Properties predicted by machine learning for known or invented materials (not simulated directly):

According to ML-r2SCAN+rVV10, amorphous Si66Ca21Y13 oxynitride with 25% N (remark: a learned potential made the glass) has a density of 3.10 g/cm³.
At the ML-r2SCAN+rVV10 level, amorphous Hf23.6Sr8.7Si4O63.8 (remark: a learned potential made the glass) shows a density of 7.37 g/cm³.